Machine-learning estimates, not calculations

Q: What does estimated HSE06 give for the complex formed by a Be atom occupying a Hf lattice site and a Ni atom occupying a Hf lattice site (Be(Hf)–Ni(Hf)) in baddeleyite-type hafnium oxide (remark: shallow levels aren't counted)?
A: The trap level E_t − E_v (3-/2-) is 2.18 eV.

Task: estimate the ML-predicted r²SCAN result for migration of the C interstitial in wurtzite zinc oxide (No. 186) (q = -2).
Answer: migration barrier 1.42 eV

Task: estimate the ML-HSE06 result for the complex formed by an Al atom occupying a Ca lattice site and a Mo atom occupying a Ca lattice site (Al(Ca)–Mo(Ca)) in fluorite calcium fluoride (remark: shallow levels aren't counted).
Answer: trap level E_t − E_v (2-/-) 8.89 eV

Task: estimate the surrogate HSE06 result for the complex formed by a S atom occupying a Te lattice site and a vacant Cd site (S(Te)–Va(Cd)) in zincblende cadmium telluride (No. 216).
Answer: pair binding energy (energy cost of separating the pair) for S(Te)^× + Va(Cd)′′ → (S(Te)–Va(Cd))′′ 0.14 eV

Task: estimate the ML-estimated HSE06 result for the complex formed by a Cl atom occupying an O lattice site and F at an interstitial site (Cl(O)–F(i)) in A-type lanthanum oxide.
Answer: pair binding energy (energy cost of separating the pair) for neutral defects 4.54 eV

Task: estimate the ML-predicted HSE06 result for the complex formed by a B atom occupying an In lattice site and a Mo atom occupying an In lattice site (B(In)–Mo(In)) in cubic indium oxide (remark: shallow levels aren't counted).
Answer: trap level E_t − E_v (+/2+) 2.44 eV

Q: What does estimated HSE06 give for the complex formed by a C atom occupying a Zr lattice site and F at an interstitial site (C(Zr)–F(i)) in ordered Hf0.5Zr0.5O2 (No. 7) (an ordered alloy) (remark: shallow levels aren't counted)?
A: The trap level E_t − E_v (0/+) is 1.03 eV.

Q: What does surrogate HSE06 give for migration of the Ba interstitial in monoclinic zirconia (No. 14) (q = +2)?
A: The migration barrier is 2 eV.

Task: estimate the ML-estimated HSE06 result for the complex formed by a Ge atom occupying a C lattice site and a Sc atom occupying a Si lattice site (Ge(C)–Sc(Si)) in 4H-silicon carbide (No. 186).
Answer: pair binding energy (energy cost of separating the pair) for Ge(C)^• + Sc(Si)^× + h⁺ → (Ge(C)–Sc(Si))^•• 1.18 eV

Q: What does ML-estimated HSE06 give for In on Al's site next to interstitial C in alpha-Al2O3 (R-3c)?
A: The pair binding energy (energy cost of separating the pair) for In(Al)^× + C(i)^• → (In(Al)–C(i))^• is 0.2 eV.

Q: What does surrogate r²SCAN give for migration of the Pd interstitial in bulk 2H-tungsten disulfide (No. 194) (q = 0)?
A: The migration barrier is 0.93 eV.

Q: What does ML-HSE06 give for the complex formed by a Br atom occupying a N lattice site and vanadium at an interstitial site in w-aluminum nitride (remark: shallow levels aren't counted)?
A: The trap level E_t − E_v (-/0) is 5.25 eV.

Task: estimate the ML-HSE06 result for the complex formed by a Ge atom occupying a B lattice site and Cl at an interstitial site (Ge(B)–Cl(i)) in h-boron nitride.
Answer: pair binding energy (energy cost of separating the pair) for Ge(B)^• + Cl(i)^• → (Ge(B)–Cl(i))^•• -1.01 eV

Q: What does ML-estimated HSE06 give for the complex formed by a Cl atom occupying an O lattice site and C at an interstitial site (Cl(O)–C(i)) in rutile germanium dioxide (remark: shallow levels aren't counted)?
A: The trap depth E_c − E_t (2+/3+) is 1.96 eV.

Task: estimate the ML-HSE06 result for N on O's site next to Ti on Si's site in HfSiO4 (I41/amd).
Answer: pair binding energy (energy cost of separating the pair) for neutral defects 0.18 eV

Task: estimate the surrogate HSE06 result for the complex formed by an Y atom occupying a Ga lattice site and a vacant Ga site (Y(Ga)–Va(Ga)) in wurtzite gallium nitride (remark: shallow levels aren't counted).
Answer: trap depth E_c − E_t (0/+) 2.58 eV

Task: estimate the surrogate HSE06 result for interstitial Ni next to interstitial Ni in C (Fd-3m).
Answer: pair binding energy (energy cost of separating the pair) for Ni(i)^× + Ni(i)^• → (Ni(i)–Ni(i))^• 0.75 eV

Task: estimate the estimated HSE06 result for Zn on Si's site next to a vacancy of O in α-quartz SiO2 (P3221).
Answer: pair binding energy (energy cost of separating the pair) for Zn(Si)′′ + Va(O)^•• → (Zn(Si)–Va(O))^× 5.17 eV

Q: What does surrogate HSE06 give for B on Ga's site next to S on O's site in beta-Ga2O3 (C2/m) (remark: shallow levels aren't counted)?
A: The trap level E_t − E_v (0/2+) is 1.75 eV.

Task: estimate the ML-predicted HSE06 result for the complex formed by a Mg atom occupying a Si lattice site and a S atom occupying an O lattice site (Mg(Si)–S(O)) in sinoite (disilicon dinitride oxide).
Answer: pair binding energy (energy cost of separating the pair) for p-type limit, E_F = E_v 5.1 eV

Q: What does ML-estimated r²SCAN give for Zr migration by the vacancy mechanism in BeO (P63mc) (wurtzite, on Be's site, paired with a vacancy of Be, charge -2)?
A: The migration barrier is 2.39 eV.

Task: estimate the ML-HSE06 result for F on Se's site next to Mo on W's site in 2H-WSe2 (P63/mmc) (remark: shallow levels aren't counted).
Answer: trap depth E_c − E_t (-/0) 0.11 eV

Q: What does estimated HSE06 give for Br on As's site next to Lu on In's site in CuAu-I ordered InGaAs2 (P-4m2) (an ordered alloy)?
A: The pair binding energy (energy cost of separating the pair) for E_F = E_v + E_g/2 is 0.12 eV.

Q: What does ML-predicted HSE06 give for the complex formed by a Cl atom occupying an O lattice site and F at an interstitial site (Cl(O)–F(i)) in cuprite (cuprous oxide)?
A: The pair binding energy (energy cost of separating the pair) for neutral defects is 2.19 eV.